Estimated by a model fitted to DFT

| crystal | symmetry | system | theory | remark | result |
|---|---|---|---|---|---|
| bixbyite indium(III) oxide | - | complex of a Be substitutional on In and a Li substitutional on In | surrogate hybrid DFT (HSE06) | - | pairing energy (energy cost of separating the pair) for Be_{In}^× + Li_{In}′ -> (Be_{In}–Li_{In})′ 1.15 eV |
| wurtzite aluminum nitride | P6_3mc, hexagonal | complex of a Mo substitutional on Al and a Sn substitutional on Al | ML-hybrid DFT (HSE06) | shallow levels aren't counted | (2+/3+) charge transition level above the VBM 1.37 eV |
| rutile germania | P4_2/mnm, tetragonal | complex of a Sn substitutional on Ge and an O-site vacancy | surrogate hybrid DFT (HSE06) | - | pairing energy (energy cost of separating the pair) for Sn_{Ge}^× + V_{O}^•• -> (Sn_{Ge}–V_{O})^•• -0.05 eV |
| alpha-Al2O3 | R-3c | C on O's site next to Mn on Al's site | ML-predicted hybrid DFT (HSE06) | shallow levels aren't counted | (0/+) charge transition level above the VBM 3.26 eV |
| rutile TiO2 | P42/mnm | Zn on Ti's site next to interstitial Fe | ML-estimated hybrid DFT (HSE06) | shallow levels aren't counted | (0/+) charge transition level above the VBM 1.33 eV |
| HfSiO4 | I41/amd | Sr on Hf's site next to Zn on Hf's site | estimated hybrid DFT (HSE06) | - | pairing energy (energy cost of separating the pair) for Sr_{Hf}′′ + Zn_{Hf}′′ -> (Sr_{Hf}–Zn_{Hf})′′′′ -1.06 eV |
| cubic diamond (carbon) | - | complex of substitutional Ru and substitutional S | ML-predicted hybrid DFT (HSE06) | shallow levels aren't counted | (−/0) charge transition level above the VBM 4.26 eV |
| m-hafnia | - | complex of a Hf-site vacancy and the O self-interstitial | ML-predicted hybrid DFT (HSE06) | - | pairing energy (energy cost of separating the pair) for V_{Hf}^× + O_{i}^• -> (V_{Hf}–O_{i})^• 2.09 eV |
| zinc-blende InP | F-43m | P on In's site next to Sr on In's site | estimated hybrid DFT (HSE06) | - | pairing energy (energy cost of separating the pair) for P_{In}^× + Sr_{In}′ -> (P_{In}–Sr_{In})′ 0.43 eV |
| 4H-silicon carbide | - | complex of an O substitutional on C and a Pt substitutional on C | surrogate hybrid DFT (HSE06) | - | pairing energy (energy cost of separating the pair) for O_{C}^• + Pt_{C}′ -> (O_{C}–Pt_{C})^× 1.98 eV |
| tetragonal zirconium dioxide | - | Hf hopping between interstitial positions, net charge +4 | ML-DFT (r2SCAN) | - | migration barrier 2.56 eV |
| wurtzite ZnO | P63mc | Cu on Zn's site next to interstitial Be | ML-predicted hybrid DFT (HSE06) | shallow levels aren't counted | (+/2+) charge transition level above the VBM 1.31 eV |
| CaF2 | Fm-3m | As on F's site next to Sc on Ca's site | ML-hybrid DFT (HSE06) | shallow levels aren't counted | (3+/4+) charge transition level above the VBM 2.06 eV |
| germanium-I | - | complex of substitutional C and the Cr interstitial | estimated hybrid DFT (HSE06) | shallow levels aren't counted | (0/+) charge transition level above the VBM 0.49 eV |
| rutile stannic oxide | - | complex of an In substitutional on Sn and the Li interstitial | estimated hybrid DFT (HSE06) | shallow levels aren't counted | (0/+) charge transition level below the CBM 2.65 eV |
| IGZO (InGaZnO4) | P2/m, monoclinic | complex of a La substitutional on Ga and antisite Zn on the Ga sublattice, chemically ordered alloy | ML-estimated hybrid DFT (HSE06) | shallow levels aren't counted | (0/+) charge transition level above the VBM 0.4 eV |